Approximate values from a learned model for materials that may not exist:

Zn2SnSiAs4 in I-4, Ni on Sn's site by ML-r2SCAN with HSE06 band edges (remark: further charges may be stable) -> transition level above valence band (0/-1) 0.3 eV
Mg3Mo2Si3O12 in Ia-3d, Li on Mg's site by ML-DD-RSH-CAM (remark: further charges may be stable) -> transition level above valence band (0/-1) 1.6 eV
tetragonal ZnSnO2 (zinc tin oxide) in I-42d, Al_Sn by ML-r2SCAN with HSE06 band edges (remark: further charges may be stable) -> transition level above valence band (0/-1) 1.8 eV
tetragonal SrCuSF in P4/nmm, O_F by ML-hybrid DFT (HSE06) (remark: further charges may be stable) -> transition level above valence band (0/-1) 0.1 eV
orthorhombic Y2O3 (yttrium oxide) in Cmc2_1, V_Y by ML-r2SCAN with HSE06 band edges (remark: further charges may be stable) -> transition level above valence band (0/-1) 1.2 eV
Na2MgSi5O12 clinopyroxene, Li_Mg by ML-hybrid DFT (HSE06) (remark: further charges may be stable) -> transition level above valence band (0/-1) 1.0 eV
orthorhombic Ba2MgAs2 (barium magnesium arsenide) in Cmc2_1, K_Ba by ML-r2SCAN+rVV10 with HSE06 band edges (remark: further charges may be stable) -> transition level above valence band (0/-1) 0.0 eV
triclinic Ir2S6O21 in P-1, V_O by ML-r2SCAN with HSE06 band edges (remark: further charges may be stable) -> transition level above valence band (0/-1) 2.9 eV
tetragonal CuGaS2 (copper gallium sulfide) in I-42d, V_S by ML-r2SCAN with HSE06 band edges (remark: further charges may be stable) -> transition level above valence band (0/-1) 1.7 eV
orthorhombic Na2In2TeS6 in P222_1, V_Na by ML-hybrid DFT (HSE06) (remark: further charges may be stable) -> transition level above valence band (0/-1) 0.3 eV
Mg2TeSe in Cm, Li on Mg's site by ML-hybrid DFT (HSE06) (remark: further charges may be stable) -> transition level above valence band (0/-1) 0.6 eV
orthorhombic ordered In0.2Al0.8Sb in Imm2, Sn_In by ML-r2SCAN+rVV10 with HSE06 band edges (remark: further charges may be stable) -> transition level above valence band (0/-1) 1.4 eV
trigonal ordered Cd0.5Zn0.5Te in P3m1, Fe_Zn by ML-r2SCAN+rVV10 with HSE06 band edges (remark: further charges may be stable) -> transition level above valence band (0/-1) 1.6 eV
tetragonal SiSe2 in I-42d, F_Se by ML-DD-RSH-CAM (remark: further charges may be stable) -> transition level above valence band (0/-1) 2.4 eV
orthorhombic K2Mg2NiH6 (potassium magnesium nickel hydride) in Pnma, V_K by ML-r2SCAN with HSE06 band edges (remark: further charges may be stable) -> transition level above valence band (0/-1) 0.6 eV
Ba3SrO4 in Pm-3m, Sr on Ba's site by ML-r2SCAN with HSE06 band edges (remark: further charges may be stable) -> transition level above valence band (0/-1) 3.6 eV
monoclinic Hf3Zr2Ti2O14 (hafnium zirconium titanium oxide) in P2_1/c, V_O by ML-DFT (r2SCAN) (remark: further charges may be stable) -> transition level above valence band (0/-1) 4.1 eV
rhombohedral CdAl4As4Se in R3m, Li_Cd by ML-r2SCAN with HSE06 band edges (remark: further charges may be stable) -> transition level above valence band (0/-1) 0.3 eV
monoclinic Sr4Se2O7F2 in P2_1/c, V_F by ML-hybrid DFT (HSE06) (remark: further charges may be stable) -> transition level above valence band (0/-1) 5.4 eV
orthorhombic Ba2Ga6O11 (barium gallium oxide) in Pnnm, Y_Ba by ML-DD-RSH-CAM (remark: further charges may be stable) -> transition level above valence band (0/-1) 6.1 eV
triclinic BaZnSnSe2O2 in P-1, Sb_Sn by ML-r2SCAN+rVV10 with HSE06 band edges (remark: further charges may be stable) -> transition level above valence band (0/-1) 1.9 eV
orthorhombic Sr2GeSe4 in Pnma, Li_Sr by ML-r2SCAN+rVV10 with HSE06 band edges (remark: further charges may be stable) -> transition level above valence band (0/-1) 0.8 eV
rhombohedral MnHg2Te3S9 in R32, Hg_S by ML-hybrid DFT (HSE06) (remark: further charges may be stable) -> transition level above valence band (0/-1) 1.4 eV
monoclinic LaNbO4 (lanthanum niobium oxide) in C2/c, F_O by ML-r2SCAN with HSE06 band edges (remark: further charges may be stable) -> transition level above valence band (0/-1) 4.7 eV